{"formula": "Sn2In2Sc3", "sg": "No. 71", "xc": "ML-r2SCAN meta-GGA", "C44 [GPa]": 33}
{"formula": "Sn4CuLa5", "sg": "No. 123", "xc": "ML-r2SCAN meta-GGA", "elastic anisotropy index Aᵁ": 0.9}
{"formula": "Si14H14IN3", "sg": "No. 2", "xc": "ML-r2SCAN+SOC", "VB spin-splitting coefficient α [eV Å]": 0.000}
{"formula": "hafnium oxide phosphate", "sg": "No. 12", "case": "(20-1) surface plane", "xc": "ML-r2SCAN meta-GGA", "energy of filled surface states above the top of the valence band [eV]": 0.6}
{"formula": "Ca9Gd4Al2O18", "sg": "Pnn2", "xc": "ML-HSE06 hybrid DFT", "estimated smallest direct gap [eV]": 5.1}
{"formula": "Zr3Cd", "sg": "Pm-3m", "xc": "ML-r2SCAN meta-GGA", "C12 [GPa]": 77}
{"formula": "lanthanum scandate", "sg": "No. 161", "xc": "ML-r2SCAN meta-GGA", "electron polaron stabilization energy [meV]": 291}
{"formula": "Y3InS6", "sg": "Cmc21", "xc": "ML-r2SCAN meta-GGA", "refractive index": 2.5}
{"formula": "Na2Ta2Bi3B3Se13", "sg": "C2/m", "case": "at 300 K", "xc": "ML-r2SCAN+rVV10", "lattice thermal conductivity κ_l in the c direction [W/mK]": 0.6}
{"formula": "Fe2YLu2Si3", "sg": "No. 63", "xc": "ML-r2SCAN meta-GGA", "total DOS at the Fermi energy [per eV per atom]": 0.45}
{"formula": "La5AgSe8", "sg": "C2/c", "xc": "ML-r2SCAN meta-GGA", "refractive index": 2.8}
{"formula": "Bi2SeO6", "sg": "P21/c", "case": "at 300 K", "xc": "ML-r2SCAN meta-GGA", "heat-capacity-weighted relative anharmonic linewidth (% of phonon frequency)": 2.4}